Estimated by a model fitted to DFT

{"compound": "cubic ThN(100) on top of orthorhombic PtGeSe(010)", "method": "surrogate r2SCAN+rVV10", "remark": "this method failed a lab check: work of separation", "ideal work of separation (W_sep) [J/m2]": 2.14}